This document contains no calculations or measurements, only machine-learned estimates of what each named method would give. Some random noise has been added.

System: Ir(111) deposited over C impurities at 2.0e14 cm⁻² on TiO2(101) (rutile structure) (remark: this method failed a lab check: a work of adhesion's change between two substrates); functional: ML-r2SCAN+rVV10; relaxed work of separation: about 1.2 J/m².
Question: For the defect in germanium made by adding Ru at an interstitial site to the vacancy-dopant cluster N3V, what is the interstitial detachment energy (cost of moving the added interstitial far from the cluster, all species neutral) in ML-HSE06? Answer: 1.6 eV.
For a single Ag interstitial added to a cluster of one P substituted next to a vacancy in germanium (remark: all defects neutral), the interstitial trapping energy expected from ML-HSE06 is about 3.65 eV.
In the ML-HSE06 description of substitutional As on the F site paired with Zr at an interstitial site at nearest-neighbour distance in CaF2 (remark: all defects neutral), the defect-pair binding energy is about 6.5 eV.
With ML-r2SCAN, the segregation energy per dopant atom for NiSi2 on Si(110) with substitutional N at the interface (remark: an idealized interface) is -1.57 eV.
What does ML-r2SCAN+rVV10 give for the relaxed adhesion energy (work per area to split the interface, minimized over which surface keeps the impurity) of β-YF3-type YF3(001) coated with Sn(100), with Cr impurities at 5.7e14 cm⁻² at the boundary (remark: this method failed a lab check: a work of adhesion's change between two substrates)? 0.48 J/m2.
ML-HSE06 | interstitial Hf next to a single Sb atom replacing Si in β-Si3N4 | pair binding energy (neutral charge states, negative if unbound) | about 3.0 eV
The neutral-state binding energy obtained with ML-HSE06 for a complex of an interstitial Ni atom and S at a site normally held by N at nearest-neighbour separation in bulk hexagonal BN is 1.7 eV.
